Estimates, from a fitted model

Columns: ML-estimated atomic volume Ω [Å³]; ML-estimated shear modulus [gigapascals]; ML-estimated melting point [K]; ML-estimated thermal conductivity [W/mK]; ML-estimated modulus of compression [GPa]
Ba2H8IrO8 (P2_1/c), 10.59, 17.5, 792, 1.30, 38.1
BaMnSiSe4, 28.0, 16.7, 1319, 1.05, 33.3
Li0.08K0.92Mo2P3O13, 13.60, 29.4, 1075, 2.82, 45.3
Sm15Sn44Pd52, 19.72, 30.9, 1432, 12.8, 107
K2PH5O6, 11.52, 13.2, 682, 0.88, 26.9
NaMnFe2P3O12, 11.80, 50.0, 1278, 3.48, 98
TiPbS3, 21.9, 21.5, 1237, 0.83, 37.7
Ba4Dy2Cu2O9, 16.15, 48.0, 1942, 2.21, 100
TlCuAg3Se3, 22.4, 11.4, 861, 0.61, 42.0
Ba3InBi3O9, 17.60, 34.7, 1416, 0.98, 68
ErIn2Cu, 20.8, 41.2, 1256, 30.6, 78
Cs3BiF6, 24.6, 9.5, 959, 0.55, 22.5
CsVNiH4O4, 12.39, 18.3, 906, 1.65, 33.8
Li8WN3O3F3, 10.07, 36.7, 1023, 2.07, 58
CeGa3Ni2, 16.33, 57, 1437, 19.5, 112
La2Ni2Ge, 21.4, 23.4, 1268, 7.7, 73
NaSr3RhO6, 13.92, 47.5, 1661, 1.99, 101
Ag0.7Li0.3, 16.58, 21.6, 929, 176, 68
Na3Mg6As5, 23.0, 26.7, 1354, 3.04, 40.4
Ba5Be2H4O10, 13.78, 27.6, 1364, 1.56, 64
As2Se5, 27.0, 10.1, 512, 1.33, 13.6
Cs0.02K0.98Cl, 31.5, 9.1, 1021, 4.97, 17.9
S0.5W0.5, 16.29, 60, 1817, 25.4, 120
LuInS3, 23.8, 22.9, 1475, 2.29, 54
SrNi2O3, 12.74, 54, 1873, 4.89, 103
Tm0.75Yb2.25Al5O12 (Ia-3d), 10.63, 103, 2275, 5.7, 184
K2B3NbO8 (P2_1/c), 13.28, 27.3, 1188, 2.05, 43.1
Tc0.8Te0.2Cl3, 25.1, 8.4, 570, 1.26, 15.8
LiTmH4, 9.21, 46.0, 1094, 4.01, 56
Zr0.94Ti0.06Co2, 13.88, 71, 1715, 12.8, 174
Rb5Ta2S4Br9, 32.2, 6.5, 771, 0.455, 12.8
CaBr2O2, 21.0, 13.2, 790, 1.53, 29.1